Q: What does ML-r²SCAN give for a H16C10SO5(103) slab (P21)?
A: The ionisation energy is 5.8 eV.

Task: estimate the ML-r²SCAN+U+rVV10 result for a MnVSiO4(013) slab (Imma).
Answer: ionisation energy 4.2 eV

Task: estimate the ML-r²SCAN result for a BaCaGe2Te2O12(301) slab (P42/mnm).
Answer: ionisation energy 6.5 eV

Task: estimate the ML-r²SCAN result for a TlLaGa4I8(100) slab (I-4).
Answer: ionisation energy 5.7 eV

Q: What does ML-r²SCAN+rVV10 give for a TlVO3(100) slab (Pc)?
A: The ionisation energy is 6.4 eV.

Task: estimate the ML-r²SCAN result for a Bi6SeO12(11-20) slab (R-3).
Answer: ionisation energy 5.0 eV

Q: What does ML-r²SCAN+rVV10 give for the (103) surface of Ba2SrZr2O7 (I4/mmm)?
A: The ionisation energy is 4.4 eV.

Task: estimate the ML-r²SCAN result for a RbLaCdTe3(010) slab (Cmcm).
Answer: ionisation energy 3.7 eV

Task: estimate the ML-r²SCAN+rVV10 result for an In2SnO4(110) slab (Pc).
Answer: ionisation energy 5.4 eV

Q: What does ML-r²SCAN+U give for a CaFe2O4-type CdRh2O4(101) slab?
A: The ionisation energy is 4.7 eV.

Q: What does ML-r²SCAN give for an InGaH2S4(111) slab (P-421c)?
A: The ionisation energy is 6.3 eV.

Task: estimate the ML-r²SCAN result for the (10-2) surface of Ga3Cr8IrO18 (P21/m).
Answer: ionisation energy 4.7 eV

Q: What does ML-r²SCAN+rVV10 give for a NdInTe2(100) slab (P21/m) (remark: 4f levels left out)?
A: The ionisation energy is 4.7 eV.

Task: estimate the ML-r²SCAN result for the (100) surface of CsTlZnSiS4 (C2/c).
Answer: ionisation energy 5.1 eV

Task: estimate the ML-r²SCAN+rVV10 result for an ordered Zn0.5Cd0.5O(10-14) slab (R-3m).
Answer: ionisation energy 5.0 eV

Q: What does ML-r²SCAN+rVV10 give for a PdSnTe3(20-1) slab (C2/m)?
A: The ionisation energy is 5.1 eV.

Q: What does ML-r²SCAN give for an Au2InAlO4(10-10) slab (P-3m1)?
A: The ionisation energy is 5.0 eV.

Task: estimate the ML-r²SCAN+rVV10 result for a RbCl4F(10-1) slab (C2/c).
Answer: ionisation energy 6.9 eV

Q: What does ML-r²SCAN+rVV10 give for an AgCd3Ni(PO4)3(001) slab (C2/c)?
A: The ionisation energy is 6.0 eV.

Q: What does ML-r²SCAN+rVV10 give for the (110) surface of Ba2Ca2GeTe2 (I-42d)?
A: The ionisation energy is 3.3 eV.

Task: estimate the ML-r²SCAN result for the (11-20) surface of Ca3In2S6 (R-3c).
Answer: ionisation energy 5.4 eV

Q: What does ML-r²SCAN give for a Eu2GeO5(100) slab (P21/c)?
A: The ionisation energy is 5.6 eV.

Task: estimate the ML-r²SCAN result for a Sc2Te3(001) slab (P-4m2).
Answer: ionisation energy 5.5 eV

Q: What does ML-r²SCAN give for a RbH2PO3(001) slab (P21/c)?
A: The ionisation energy is 6.6 eV.